Machine-learning estimates for real and hypothetical materials (not first-principles results).

ML-r2SCAN meta-GGA run on Au4RhIn2Zn8 in P3 finished: permittivity at 633 nm (ε1) = -10.5
ML-r2SCAN meta-GGA run on Sc6SiBi2 in P-62m finished: permittivity at 633 nm (ε1) = 3.9
ML-r2SCAN meta-GGA run on GaCuSc2 in Fm-3m finished: permittivity at 633 nm (ε1) = 1.8
ML-r2SCAN meta-GGA run on Hf3Sn3Ge2Ir3Rh6 in C2/m finished: permittivity at 633 nm (ε1) = 7.2
ML-r2SCAN meta-GGA run on MgTa4Pt5 in P4/mmm finished: permittivity at 633 nm (ε1) = -6.8
ML-r2SCAN meta-GGA run on Zr2ScY in Amm2 finished: permittivity at 633 nm (ε1) = -0.8
ML-r2SCAN meta-GGA run on AlPd3Sr2 in Fmmm finished: permittivity at 633 nm (ε1) = -3.4
ML-r2SCAN meta-GGA run on Gd3TiSb4 in Cmmm finished: permittivity at 633 nm (ε1) = 8.6
ML-r2SCAN meta-GGA run on Cu4AuTi in F-43m finished: permittivity at 633 nm (ε1) = -2.6
ML-r2SCAN meta-GGA run on Ca3Nb2Ga9 in R-3m finished: permittivity at 633 nm (ε1) = 4.3
ML-r2SCAN meta-GGA run on Ba2Pd6AlP in C2/m finished: permittivity at 633 nm (ε1) = 3.9
ML-r2SCAN meta-GGA run on BaAg2Sn4 in P42/mnm finished: permittivity at 633 nm (ε1) = -14.4
ML-r2SCAN meta-GGA run on ZnCuZr in P-62m finished: permittivity at 633 nm (ε1) = -1.3
ML-r2SCAN meta-GGA run on V2RhMg6 in C2/m finished: permittivity at 633 nm (ε1) = -2.6
ML-r2SCAN meta-GGA run on Rh3Ru4Co9 in Pcca finished: permittivity at 633 nm (ε1) = -13.2
ML-r2SCAN meta-GGA run on BaCaGe2 in Cmcm finished: permittivity at 633 nm (ε1) = 11.2
ML-r2SCAN meta-GGA run on Pt4TiZrMg2 in Pm finished: permittivity at 633 nm (ε1) = 1.5
ML-r2SCAN meta-GGA run on AgPt2PdCa4 in R-3m finished: permittivity at 633 nm (ε1) = -12.0
ML-r2SCAN meta-GGA run on ZnIrTi4 in C2/c finished: permittivity at 633 nm (ε1) = -1.4
ML-r2SCAN meta-GGA run on Ca2O4SnGe3 in P-4m2 finished: permittivity at 633 nm (ε1) = 2.4
ML-r2SCAN meta-GGA run on AgPtCa in P31m finished: permittivity at 633 nm (ε1) = -2.2
ML-r2SCAN meta-GGA run on MnPt3Si2 in P6/mmm finished: permittivity at 633 nm (ε1) = 1.7
ML-r2SCAN meta-GGA run on Zn3Co4Ta in I4/mmm finished: permittivity at 633 nm (ε1) = 6.3
ML-r2SCAN meta-GGA run on LiBe6 in R-3 finished: permittivity at 633 nm (ε1) = -0.6
ML-r2SCAN+rVV10 run on PtHf4As2 in R-3m finished: permittivity at 633 nm (ε1) = 1.0
ML-r2SCAN meta-GGA run on Ti3RuGa2C in Fd-3m finished: permittivity at 633 nm (ε1) = 3.5
ML-r2SCAN meta-GGA run on Ni6Sb in R-3m finished: permittivity at 633 nm (ε1) = -6.7
ML-r2SCAN meta-GGA run on Au2BaAs2 in P21/m finished: permittivity at 633 nm (ε1) = 2.9
ML-r2SCAN meta-GGA run on Sr2Ag4Pt3 in Cmce finished: permittivity at 633 nm (ε1) = -4.1
ML-r2SCAN meta-GGA run on Ba2Sr2Ca15 in R-3m finished: permittivity at 633 nm (ε1) = -8.6
ML-r2SCAN meta-GGA run on ZnRh3Pd4 in R-3m finished: permittivity at 633 nm (ε1) = -20.7
ML-r2SCAN meta-GGA run on HfCo2NiC in Cm finished: permittivity at 633 nm (ε1) = 5.3